compound & symmetry & functional & remark & predicted band gap [eV] \\
\hline
orthorhombic H32C26S2Br2N4O9 & #33 & ML-HSE06 & - & 3.61 \\
Rb3CuCd2F9 & P-3m1 & ML-HSE06 & - & 3.54 \\
monoclinic SnPuCl4 & #15 & ML-HSE06 & - & 1.12 \\
monoclinic Ag5AuTe3 & #15 & ML-HSE06 & - & 0.00 \\
Pt4Ba3P4 & Immm & ML-HSE06 & - & 0.00 \\
orthorhombic Fr2AgAs & #63 & ML-HSE06 & - & 1.33 \\
Y6CS5 & C2/m & ML-HSE06 & - & 0.00 \\
monoclinic Mo3TeSe5 & #8 & ML-HSE06 & - & 1.23 \\
rhombohedral BaSc2AlGa3O10 & #148 & ML-DD-r²SCANH with spin-orbit coupling & - & 7.14 \\
Cd10BiB15Te8Se18 & P212121 & ML-G0W0 with spin-orbit coupling & - & 1.83 \\
cubic RhGaSn & #216 & ML-HSE06 & - & 0.00 \\
tetragonal BaAgSe2 & #129 & ML-HSE06 & - & 0.00 \\
HoSbO4 & Pnna & ML-HSE06 & 4f levels left out & 4.45 \\
hexagonal ordered CaZnSn0.5Si0.5 & #187 & ML-HSE06 & - & 0.00 \\
CrVO(PO4) & C2/c & ML-HSE06 & - & 2.30 \\
triclinic C11H14N2OS & #2 & ML-HSE06 & - & 3.95 \\